Values estimated by a neural network for real and hypothetical materials (not simulated directly):

Calculations on V<sub>O</sub> migration in LaSc(PO<sub>4</sub>)<sub>2</sub> (space group #164) (ion charge: -2, path: the easiest) with ML-r²SCAN on a learned potential's paths yield an activation energy for migration of 0.54 eV. With ML-r²SCAN on a learned potential's paths, we obtain for V<sub>Ga</sub> migration in TiGa<sub>2</sub> (space group #181) (path: the easiest) an activation energy for migration of 0.37 eV. Calculations on Sc migration by the vacancy mechanism in Sc3Sn (space group P63/mmc) (path: the easiest) with ML-r²SCAN on a learned potential's paths yield an activation energy for migration of 0.82 eV. Calculations on V<sub>Si</sub> migration in SiH<sub>20</sub>C<sub>8</sub>SeN<sub>8</sub> (space group #12) (ion charge: 2, path: the easiest) with ML-r²SCAN on a learned potential's paths yield an activation energy for migration of 1.97 eV. With ML-HSE06 on a learned potential's paths, we obtain for V<sub>Ba</sub> migration in barium disilicide (space group #62) (path: the easiest) an activation energy for migration of 1.10 eV. Calculations on V<sub>Nb</sub> migration in Y<sub>7</sub>MgNb<sub>8</sub>O<sub>32</sub> (space group #1) (ion charge: 2, path: the easiest) with ML-HSE06 on a learned potential's paths yield an activation energy for migration of 2.33 eV. Calculations on Pd hopping between interstitial positions in FePd<sub>3</sub> (space group #221) (path: the easiest) with ML-r²SCAN on a learned potential's paths yield an activation energy for migration of 0.25 eV. With ML-r²SCAN on a learned potential's paths, we obtain for V<sub>Al</sub> migration in Ca<sub>9</sub>Al<sub>21</sub>In<sub>4</sub>Ga<sub>8</sub> (space group #115) (path: the easiest) an activation energy for migration of 0.69 eV. Calculations on La migration by the interstitial mechanism in LaNi3Si2 (space group P63/mmc) (path: the easiest) with ML-r²SCAN on a learned potential's paths yield an activation energy for migration of 1.01 eV. With ML-HSE06 on a learned potential's paths, we obtain for Sr hopping between interstitial positions in strontium tungstate (space group #88) (ion charge: 2, path: the easiest) an activation energy for migration of 0.37 eV. With ML-r²SCAN on a learned potential's paths, we obtain for V<sub>O</sub> migration in Rb<sub>3</sub>TaO<sub>4</sub> (space group #121) (ion charge: -2, path: the easiest) an activation energy for migration of 0.66 eV. Calculations on Ba migration by the vacancy mechanism in BaLaBi (space group I4/mmm) (path: the easiest) with ML-r²SCAN+rVV10 on a learned potential's paths yield an activation energy for migration of 0.74 eV.